CsOsO₃Mg [Pnma] by ML-DFT (r2SCAN) -> average sound speed v_avg 2.16 km/s